Surrogate-model predictions

estimated HSE06 run on 2H-WS2, F(S)–Be(i) pair finished: binding energy E_b for p-type limit, E_F = E_v (energy released on pairing) = -0.09 eV
ML-HSE06 run on theta-Al2O3 (space group C2/m), Ta on Al's site next to a vacancy of O finished: binding energy E_b for (Ta(Al)-V(O))[0] from Ta(Al)[0] + V(O)[0] (energy released on pairing) = 1.26 eV
surrogate HSE06 run on 2H-WSe2, As(Se)–In(W) pair finished: binding energy E_b for (As(Se)-In(W))[+] from As(Se)[0] + In(W)[0] + h⁺ (energy released on pairing) = 0.4 eV
ML-predicted HSE06 run on zinc-blende AlAs (space group F-43m), Lu on Al's site next to Ti on Al's site finished: binding energy E_b for E_F = E_v + E_g/2 (energy released on pairing) = 0.09 eV
ML-estimated HSE06 run on 4H-SiC (space group P63mc), Hf on C's site next to interstitial F finished: binding energy E_b for (Hf(C)-F(i))[0] from Hf(C)[+] + F(i)[-] (energy released on pairing) = 1.61 eV
estimated HSE06 run on hafnon (HfSiO4), Fe(Si)–Zn(Si) pair finished: binding energy E_b for (Fe(Si)-Zn(Si))[2+] from Fe(Si)[2+] + Zn(Si)[0] (energy released on pairing) = 0.44 eV
estimated HSE06 run on monoclinic ZrO2 (space group P21/c), Ca(Zr)–V(Zr) pair finished: binding energy E_b for (Ca(Zr)-V(Zr))[4-] from Ca(Zr)[2-] + V(Zr)[2-] (energy released on pairing) = 0.29 eV
ML-predicted HSE06 run on B4 ZnO, Ge(Zn)–Cr(i) pair finished: binding energy E_b for (Ge(Zn)-Cr(i))[2+] from Ge(Zn)[+] + Cr(i)[+] (energy released on pairing) = 0.33 eV